Estimates, from a fitted model

compound | ML-estimated ε_0
Eu2Ga2FeP2O12 = 11.1
Na6Mg3N4 = 10.3
Cs0.156Li2.964PO4 = 6.2
K9S6BiO24 = 8.6
CuNiF4 = 5.1
BeAlSiS4(SH) = 7.1
I3N = 6.6
Ba2HoNb0.75Ta0.25Ce0.018O6.036 = 38.3
TeTl2Ge3O9 [P63/m] = 11.1
La0.18Ca0.82TiO3 = 235
AgBi0.96Ti0.04O2 = 26.7
ZrTa5InO16 = 47.1
CsEu(SO4)2 = 7.8
MgP2H6O7 = 4.99
NdScMn2Ge3O11 = 12.4
La2ZnSnO6 = 22.1
Ba4La3ErO10 = 28.2
MgTiNb2O8 = 24.9
rhombohedral SrTa2O3(NO4)2 [No. 166] = 26.3
CeCoSbO6 = 16.6
Ba2Mg0.98Zn0.02WO6 [Fm-3m] = 18.3
Ta2GaAgO7 = 35.6
TlBrO3 = 16.0
Ba5Ta2.63Nb1.37O15 = 29.3
rhombohedral MgRuO3 [No. 167] = 15.9
SrZr0.66Pt0.34O3 = 23.2
GeSi2Br4 = 7.9
Sc0.08Al0.92N = 10.8
Li6TaZnGaS8 = 8.7
Al(HS)3 = 4.99
LaCoS3 = 22.6
Mn0.76Sb0.24O2 = 18.4